Compound	Space group	System	Theory	Result
Ag<sub>2</sub>HgCl<sub>4</sub>	I-4, no. 82	(110) face, from the bulk band edges	ML-HSE06	electron affinity (EA) 5.13 eV
BaPb<sub>2</sub>	P6<sub>3</sub>mc, no. 186	-	ML-r2SCAN	imaginary part of the dielectric constant due to interband transitions at 1 eV 19.2
Mn5CuI13Cl	R-3m	-	ML-r2SCAN+U+rVV10	spin polarisation P(E<sub>F</sub>) 97 %
Sr2LaSbO6	R-3	-	ML-r2SCAN	valence-band Fröhlich constant 6.0